According to ML-r2SCAN+rVV10, Sn2Sc3K9I3Br19 (space group I4/mmm) (at T = 300 K) has a lattice thermal conductivity of 0.37 W/(m K).

At the ML-r2SCAN meta-GGA level, EuBO3H (space group P21/c) (at T = 300 K) shows a lattice thermal conductivity of 3.03 W/(m K).

At the ML-r2SCAN meta-GGA level, cobalt cadmium zinc oxide (Co6CdZnO8) (space group P4/mmm) (at T = 300 K) shows a lattice thermal conductivity of 11.0 W/(m K).

According to ML-r2SCAN meta-GGA, InCl2F (space group Cm) (at T = 300 K) has a lattice thermal conductivity of 2.61 W/(m K).

At the ML-r2SCAN meta-GGA level, SrGe4Se9 (space group P321) (at T = 300 K) shows a lattice thermal conductivity of 0.44 W/(m K).

According to ML-r2SCAN meta-GGA, LiNaTiO3 (space group Cmcm) (at 300 K) has a lattice thermal conductivity of 6.4 W/(m K).

At the ML-r2SCAN meta-GGA level, Be2Ba2P2O (space group P-1) (at T = 300 K) shows a lattice thermal conductivity of 3.8 W/(m K).

According to ML-r2SCAN meta-GGA, silver gallium sulfide (AgGaS2) (space group I-42d) (at T = 300 K) has a lattice thermal conductivity of 0.98 W/(m K).

At the ML-r2SCAN+rVV10 level, Cs2SiSe3 (space group C2/m) (at 300 K) shows a lattice thermal conductivity of 0.43 W/(m K).

At the ML-r2SCAN+U level, manganese copper gold oxide (Mn2Cu2Au2O9) (space group P321) (at T = 300 K) shows a lattice thermal conductivity of 6.6 W/(m K).

At the ML-r2SCAN meta-GGA level, Ra5B4TeO14 (space group P4/mnc) (at 300 K) shows a lattice thermal conductivity of 0.81 W/(m K).

According to ML-r2SCAN+U+rVV10, vanadium tungsten oxide (VWO5) (space group P4/n) (at T = 300 K) has a lattice thermal conductivity of 6.7 W/(m K).

At the ML-r2SCAN+rVV10 level, Mg2NdKGeTe6 (space group P21) (at T = 300 K) shows a lattice thermal conductivity of 0.58 W/(m K).

At the ML-r2SCAN meta-GGA level, BaGe(PO4)2 (space group P4/nnc) (at 300 K) shows a lattice thermal conductivity of 4.1 W/(m K).

At the ML-r2SCAN meta-GGA level, cesium lithium germanide (Cs3LiGe4) (space group Pnma) (at T = 300 K) shows a lattice thermal conductivity of 0.37 W/(m K).

According to ML-r2SCAN meta-GGA, O (space group C2221) (at 300 K) has a lattice thermal conductivity of 6.2 W/(m K).

According to ML-r2SCAN+rVV10, mercury sulfide (HgS) (space group P63mc) (at T = 300 K) has a lattice thermal conductivity of 0.66 W/(m K).

According to ML-r2SCAN+U, TcSiVO6 (space group P42nm) (at T = 300 K) has a lattice thermal conductivity of 21.2 W/(m K).

At the ML-r2SCAN+rVV10 level, TmOBr (space group P4/nmm) (at T = 300 K) shows a lattice thermal conductivity of 6.3 W/(m K).

According to ML-r2SCAN+rVV10, Mg4Zn2SnGeSe8 (space group P21) (at 300 K) has a lattice thermal conductivity of 1.90 W/(m K).

At the ML-r2SCAN+rVV10 level, Ti3Mg4Rb6KAs9 (space group P21/c) (at T = 300 K) shows a lattice thermal conductivity of 0.87 W/(m K).

According to ML-r2SCAN meta-GGA, AlSnO4B (space group Pnma) (at T = 300 K) has a lattice thermal conductivity of 7.8 W/(m K).

According to ML-r2SCAN+U, calcium manganese cobalt hydride (CaMnCoH6) (space group Pm) (at T = 300 K) has a lattice thermal conductivity of 5.7 W/(m K).

At the ML-r2SCAN meta-GGA level, C14H12B2O4 (space group P21/c) (at 300 K) shows a lattice thermal conductivity of 2.35 W/(m K).

At the ML-r2SCAN meta-GGA level, VON (space group P21/c) (at T = 300 K) shows a lattice thermal conductivity of 14.6 W/(m K).

According to ML-r2SCAN meta-GGA, potassium aluminum selenide (KAlSe2) (space group I-42d) (at T = 300 K) has a lattice thermal conductivity of 0.79 W/(m K).

At the ML-r2SCAN meta-GGA level, CuSrTeO5 (space group C2/c) (at T = 300 K) shows a lattice thermal conductivity of 4.2 W/(m K).

At the ML-r2SCAN meta-GGA level, ClF3 (space group Cmcm) (at T = 300 K) shows a lattice thermal conductivity of 2.05 W/(m K).

At the ML-r2SCAN meta-GGA level, NaRb3Cu4Te2O12 (space group C2/m) (at 300 K) shows a lattice thermal conductivity of 1.96 W/(m K).

According to ML-r2SCAN meta-GGA, CsNbO8P2 (space group P21/c) (at T = 300 K) has a lattice thermal conductivity of 0.89 W/(m K).

According to ML-r2SCAN+rVV10, Li3GeS2 (space group P2/m) (at T = 300 K) has a lattice thermal conductivity of 2.47 W/(m K).

At the ML-r2SCAN meta-GGA level, barium copper nickel oxide (Ba2CuNiO6) (space group C2/m) (at T = 300 K) shows a lattice thermal conductivity of 3.9 W/(m K).